Rough figures, taken from calculations and perturbed at random

* zinc-blende GaAs, Se_As substitution beside gallium replacing an arsenic atom: approximate HSE06 thermodynamic charge transition level (0/-1) from the valence band 0.82 eV
* wurtzite GaN, +2 state of interstitial Ta atoms, unpaired electrons: 1: approximate HSE06 hopping barrier for long-range diffusion (within the (0 0 1) plane) 0.73 eV
* orthorhombic YF3, Ru interstitial [+1], unpaired electrons: 1: approximate r2SCAN migration energy (along [0 1 0]) 1.38 eV
* bixbyite Sc2O3, +1 state of Cu atom at an interstitial site: approximate r2SCAN hopping barrier for long-range diffusion (in all three dimensions) 0.56 eV
* silicon, B_Si substitution paired with a Zn atom occupying a Si site: approximate HSE06 binding energy for B_Si(-1) + Zn_Si(-1) → B_Si–Zn_Si(-2) -0.55 eV
* zinc-blende ZnS (F-43m), substitutional Cl on the S site as a nearest neighbour of the S vacancy: approximate HSE06 (remark: the host may rearrange around Cl_S–v_S(-1)) pair binding energy at total charge -1 1.52 eV
* α-Al2O3, C at a site normally held by Al next to the Ge-on-Al substitution: approximate HSE06 (remark: C_Al–Ge_Al(-3) has rearranged away from the named sites; the host may rearrange around C_Al–Ge_Al(-3); C_Al–Ge_Al(-4) can rearrange into a lower defect; C_Al–Ge_Al(-4) has rearranged away from the named sites; the host may rearrange around C_Al–Ge_Al(-4); C_Al–Ge_Al(-4) may not be converged) ε(-3/-4) above the valence band maximum 5.69 eV
* monoclinic ZrO2, nearest-neighbor pair of substitutional Al on the Zr sublattice and Al in place of one Zr atom: approximate HSE06 (remark: the host may rearrange around Al_Zr–Al_Zr(+1); a lower state of Al_Zr–Al_Zr(+1) may be missing) ε(+1/0) above the valence band maximum 0.9 eV
* β-Ga2O3 (C2/m), Ca on the Ga site next to N replacing an O atom: approximate HSE06 (remark: Ca_Ga–N_O(+1) has rearranged away from the named sites; the host may rearrange around Ca_Ga–N_O(+1)) pair binding energy (Ca_Ga(-1) + N_O(+2) → Ca_Ga–N_O(+1)) 1.46 eV
* MgO (Fm-3m), Cd_Mg–V_Mg complex in charge state -2, rock-salt: approximate HSE06 energy barrier for diffusion (excluding formation) (in all three dimensions) 2.01 eV
* Y2O3 (Ia-3), -3 state of La_Y–V_Y pair, bixbyite: approximate r2SCAN diffusion barrier (in all three dimensions) 2.64 eV
* wurtzite AlN, B at an Al site next to a N interstitial: approximate HSE06 complex binding energy for total charge 0 1.35 eV